Estimates, from a fitted model

Columns: ML-estimated forbidden gap [eV]; ML-estimated thermal conductivity λ [W/(m K)]; ML-estimated atomic volume [Å³]; ML-estimated Debye temperature [K]; ML-estimated shear modulus [GPa]
Zn3Cd3GaSn6As13: 0.53 3.32 26.2 256 29.3
Ta(BH3)3F5: 5.02 1.89 9.69 266 8.4
Rb3BiS3: 2.31 0.63 33.6 150 8.4
Rb2Cd0.15S8Hg2.85Sn2: 2.46 0.493 28.1 156 11.3
NdEuLiS3: 1.83 1.63 22.7 291 33.1
Sr0.2Ba0.8ZnSO: 3.70 1.59 19.28 299 37.1
GaP0.76N0.24: 1.86 14.9 17.99 457 62
NiP2O4: 3.73 4.53 12.13 440 33.6
Cs0.3K2.7Sb: 1.04 0.71 39.8 171 7.5
Rb4VGaO6: 3.50 1.04 18.60 255 16.7
W0.6Mo0.4O2: 0.83 13.0 11.01 497 107
Rb0.1Cs1.9LiYCl6: 7.46 0.72 29.1 202 11.5
AgBr0.5I0.5O2F2: 3.25 0.371 15.99 165 8.9
Ag2Si4O9: 4.41 2.59 12.67 415 33.2
La2S5Ta: 0.89 1.09 22.1 282 34.6
Rb5Cr21S23: 0.99 1.79 19.94 260 20.3